junction between In0.375Al0.4375Ga0.1875As and Al0.125Ga0.875As0.25P0.75 (substrate: Al0.0625Ga0.9375As(001)) by ML-HSE06 + SOC (remark: this method failed a lab check) => hole barrier from the first layer into the second 0.17 eV
In0.625Al0.375As0.875P0.125/In0.5625Al0.3125Ga0.125P on GaAs(001) by ML-HSE06 + SOC (remark: this method failed a lab check) => hole barrier from the first layer into the second 0.59 eV
junction between InxGa1−xAs (x = 0.5) and In0.1875Al0.125Ga0.6875P (substrate: In0.5Al0.5As(001)) by ML-HSE06 + SOC (remark: this method failed a lab check) => hole barrier from the first layer into the second 0.19 eV
junction between ZnTe and Al0.9375Ga0.0625As0.25Sb0.75 (substrate: GaSb(001)) by ML-HSE06 + SOC (remark: this method failed a lab check) => hole barrier from the first layer into the second -0.29 eV
junction between InxGa1−xSb (x = 0.3125) and AlAs1−xPx (x = 0.6875) (substrate: GaAs(001)) by ML-HSE06 + SOC (remark: this method failed a lab check) => hole barrier from the first layer into the second 2.01 eV
junction between MgxZn1−xO (x = 0.25) and AlxGa1−xN (x = 0.5625) (substrate: Al0.0625Ga0.9375N(10−10)) by ML-HSE06 + SOC (remark: this method failed a lab check) => hole barrier from the first layer into the second 0.23 eV
junction between Si1−xGex (x = 0.71875) and Si1−xGex (x = 0.28125) (substrate: Si(001)) by ML-HSE06 + SOC (remark: this method failed a lab check) => hole barrier from the first layer into the second 0.46 eV
junction between AlP1−xSbx (x = 0.125) and In0.125Ga0.875As0.4375Sb0.5625 (substrate: GaAs(001)) by ML-HSE06 + SOC (remark: this method failed a lab check) => hole barrier from the first layer into the second -1.31 eV
junction between InxAl1−xAs (x = 0.625) and InAs1−xPx (x = 0.8125) (substrate: InAs(001)) by ML-HSE06 + SOC (remark: this method failed a lab check) => hole barrier from the first layer into the second 0.11 eV
junction between GaAs1−xPx (x = 0.5) and GaAs1−xPx (x = 0.125) (substrate: In0.625Ga0.375P(001)) by ML-HSE06 + SOC (remark: this method failed a lab check) => hole barrier from the first layer into the second -0.09 eV
junction between HgxCd1−xTe (x = 0.6875) and Hg0.6875Cd0.125Mg0.1875Te (substrate: CdTe(001)) by ML-HSE06 + SOC (remark: this method failed a lab check) => hole barrier from the first layer into the second 0.10 eV
junction between Hg0.5Zn0.5S0.375Se0.625 and AlxGa1−xSb (x = 0.5) (substrate: InP(001)) by ML-HSE06 + SOC (remark: this method failed a lab check) => hole barrier from the first layer into the second -1.23 eV
Al0.1875Ga0.8125N/Al0.8125In0.1875N on GaN(10−10) by ML-HSE06 + SOC (remark: this method failed a lab check) => hole barrier from the first layer into the second 0.20 eV
junction between GaAs and MgS1−xSex (x = 0.1875) (substrate: GaAs(001)) by ML-HSE06 + SOC (remark: this method failed a lab check) => hole barrier from the first layer into the second 2.29 eV
junction between GaSb and AlxGa1−xSb (x = 0.9375) (substrate: InAs(001)) by ML-HSE06 + SOC (remark: this method failed a lab check) => hole barrier from the first layer into the second 0.42 eV
junction between Zn0.5Mg0.5S0.375Se0.625 and HgxMg1−xS (x = 0.25) (substrate: ZnS0.1875Se0.8125(001)) by ML-HSE06 + SOC (remark: this method failed a lab check) => hole barrier from the first layer into the second 0.39 eV
junction between InP1−xSbx (x = 0.0625) and CdS (substrate: In0.875Ga0.125P(001)) by ML-HSE06 + SOC (remark: this method failed a lab check) => hole barrier from the first layer into the second 1.15 eV
InAs0.0625P0.9375/ZnSe0.8125Te0.1875 on AlAs0.9375Sb0.0625(110) by ML-HSE06 + SOC (remark: this method failed a lab check) => hole barrier from the first layer into the second 0.40 eV
ZnO/Mg0.1875Cd0.0625Zn0.75O on Cd0.25Zn0.75O(0001) by ML-HSE06 + SOC (remark: this method failed a lab check) => hole barrier from the first layer into the second 0.13 eV
junction between AlxGa1−xN (x = 0.125) and Mg0.25Cd0.25Zn0.5O (substrate: AlN(10−10)) by ML-HSE06 + SOC (remark: this method failed a lab check) => hole barrier from the first layer into the second -0.03 eV
junction between ZnS0.1875Se0.3125Te0.5 and InAs (substrate: InP(001)) by ML-HSE06 + SOC (remark: this method failed a lab check) => hole barrier from the first layer into the second -0.51 eV
junction between Si1−xGex (x = 0.25) and Ge1−xSnx (x = 0.0625) (substrate: Ge(001)) by ML-HSE06 + SOC (remark: this method failed a lab check) => hole barrier from the first layer into the second -0.54 eV
junction between GaAs1−xSbx (x = 0.25) and InxAl1−xP (x = 0.875) (substrate: GaAs(001)) by ML-HSE06 + SOC (remark: this method failed a lab check) => hole barrier from the first layer into the second 0.79 eV
junction between InP and In0.1875Al0.8125As0.3125Sb0.6875 (substrate: InP(001)) by ML-HSE06 + SOC (remark: this method failed a lab check) => hole barrier from the first layer into the second -0.79 eV